1. Co3Zr on amorphous HfSiO4: ML-r²SCAN (remark: a learned potential made the glass) unrelaxed W_sep 1.97 J/m2
2. GaAs/AlSb heterojunction grown on AlAs(001): ML-HSE06 + SOC (remark: this method failed a lab check) conduction band offset ΔEc (positive if lower in GaAs) 0.05 eV
3. SiB4Pb3O13 (P-1): ML-r2SCAN+U heat of formation -2.15 eV/atom
4. CuSrCl6 (P-1): ML-HSE06 optical permittivity ε_opt 4.11
5. Cu2PbCdTeSe3 (Cm), neutral Cu vacancy, Cu-rich: ML-r2SCAN+rVV10 formation energy E_f 0.33 eV
6. Sn12Ga2MnTi6 (I-4m2), (104) surface plane: ML-r²SCAN surface formation energy 0.96 J/m2
7. film of largely disordered AgZr on HfO2: ML-r²SCAN (remark: a learned potential made the glass; this method failed a lab check) Φm,eff 3.56 eV
8. PtV3C2 (P6_3/mmc): ML-r²SCAN ρ(300 K) 32.0 micro-ohm cm
9. Pnma PbBi2S4(001) on R-3m Cs2O(10-14), fit 2: ML-r2SCAN+rVV10 (remark: this method failed a lab check) work of interfacial separation 0.75 J/m2
10. P-3m1 SrMg2Bi2(0001) on P63/mmc InSe(0001), fit 2: ML-r2SCAN+rVV10 (remark: this method failed a lab check) work of interfacial separation 0.32 J/m2
11. MgGeN2 (Pna21), (210) surface, from the bulk band edges: ML-HSE06 ionisation energy 6.44 eV
12. amorphous (SiO2)0.726(La2O3)0.217(Ta2O5)0.057: an ML model of a learned potential specific mass 4.27 g/cm^3
13. single-layer PdS2 contacted by Pt (100): ML-r2SCAN+rVV10 unrelaxed work of adhesion 1.92 J/m2
14. ZnMgBa4Te2O12 (R-3m): ML-r2SCAN+rVV10 estimated VBM–CBM gap 2.50 eV
15. Tl2Sb3Te6 (C2/m): ML-r2SCAN+rVV10 bulk modulus B 31.2 GPa
16. Cd2Li2SeS2 (C2/m): ML-r2SCAN+rVV10 effective mass (holes) 0.86 m₀
17. BaLa8Si2Ni2Pt8 (Pmm2): ML-r²SCAN estimated VBM–CBM gap 0.00 eV
18. In2NaKS4 (R-3m), (10-14) surface plane, from the bulk band edges: ML-r²SCAN ionisation energy 5.45 eV
19. ZnFr2SbO4 (I4/mmm): ML-r2SCAN+rVV10 heat of formation -1.49 eV/atom
20. AlCrSi4N8 (P1): ML-r²SCAN G 101 GPa
21. Zn2Mg3Ca4 (C2/m): ML-r²SCAN bulk modulus B 28.2 GPa
22. MgSnN2 (I-42d), Nb on Sn's site: ML-r2SCAN with HSE06 band edges (remark: further charges may be stable) (1+/0) defect level above the top of the valence band 2.16 eV
23. Ca5Au3–Si (110) interface, with Sb segregation: ML-r²SCAN interface energy 0.12 J/m2
24. ScCuPbTe3 (P2_1/m): ML-r2SCAN+rVV10 electron band mass 0.49 m₀
25. Ba2P2O7 (Imma): ML-r2SCAN, without spin-orbit coupling, over all directions electron band mass 0.52 m₀
26. single-layer PtS2 contacted by AuAl2 (111): ML-r2SCAN+rVV10 with HSE06 band edges (remark: this method failed a lab check) electron injection barrier 1.02 eV
27. Ag2Pd3Ca (P6/mmm), (10-12) surface plane: ML-r²SCAN surface formation energy 1.17 J/m2
28. PdCo3F8 (C222), at 300 K: ML-r2SCAN+U lattice thermal conductivity κ_pure of isotopically pure material 3.6 W m⁻¹ K⁻¹
29. Ge/Si0.15625Ge0.84375 on Si0.40625Ge0.59375(001): ML-HSE06 + SOC (remark: this method failed a lab check) valence band offset ΔEv (positive if lower in Si0.15625Ge0.84375) 0.17 eV
30. Au(111) on CeO2(111) (fluorite structure): ML-r2SCAN+rVV10 with HSE06 band edges electron injection barrier 0.99 eV
31. Sn2ZnAgRh (Imm2): ML-r²SCAN G 35.7 GPa
32. film of crystalline Nb3MoN4 on HfSiO4: ML-r²SCAN (remark: a learned potential made the glass) unrelaxed W_sep 1.25 J/m2